# Learned estimates of DFT results for known or invented materials (not first-principles results)

Al$_6$CO$_2$N$_2$ (space group C2/m, monoclinic) by ML-r2SCAN -> bare intraband plasma frequency ħω_p 3.5 eV
ScCu3 (space group C2/m) by ML-r2SCAN -> bare intraband plasma frequency ħω_p 4.5 eV
Y$_4$CoRh$_3$ (space group P4/mmm, tetragonal) by ML-r2SCAN -> bare intraband plasma frequency ħω_p 3.6 eV
BaAuHo$_2$Nb (space group I4mm, tetragonal) by ML-r2SCAN -> bare intraband plasma frequency ħω_p 2.9 eV
AgNAl (space group Imm2, orthorhombic) by ML-r2SCAN -> bare intraband plasma frequency ħω_p 4.5 eV
Mg2Sc8Co2NiRu2 (space group Amm2) by ML-r2SCAN -> bare intraband plasma frequency ħω_p 2.0 eV
Sr$_6$Te$_3$IrAu$_2$ (space group Cmmm, orthorhombic) by ML-r2SCAN -> bare intraband plasma frequency ħω_p 2.2 eV
Y$_2$Pd$_3$Ag$_5$ (space group Ibam, orthorhombic) by ML-r2SCAN -> bare intraband plasma frequency ħω_p 3.6 eV
Nb5Rh4Si4 (space group I4/m) by ML-r2SCAN -> bare intraband plasma frequency ħω_p 2.7 eV
La6Al5PdAu7 (space group P63mc) by ML-r2SCAN -> bare intraband plasma frequency ħω_p 2.0 eV
Zn$_2$MgAg (space group R3m, rhombohedral) by ML-r2SCAN -> bare intraband plasma frequency ħω_p 7.8 eV
Ca$_2$Ni$_4$As$_3$P (space group P$\bar{4}$m2, tetragonal) by ML-r2SCAN -> bare intraband plasma frequency ħω_p 4.0 eV
Ti$_3$Al$_5$Ga$_8$Ag$_3$Rh$_2$Au$_3$ (space group Imm2, orthorhombic) by ML-r2SCAN -> bare intraband plasma frequency ħω_p 3.3 eV
Hf$_{14}$Sc$_3$Ga$_3$Ni$_6$Sb$_6$ (space group R32, rhombohedral) by ML-r2SCAN -> bare intraband plasma frequency ħω_p 1.9 eV
ScPdIn2 (space group Cmcm) by ML-r2SCAN -> bare intraband plasma frequency ħω_p 3.9 eV
Pd$_3$Ag$_4$Au (space group Immm, orthorhombic) by ML-r2SCAN -> bare intraband plasma frequency ħω_p 6.0 eV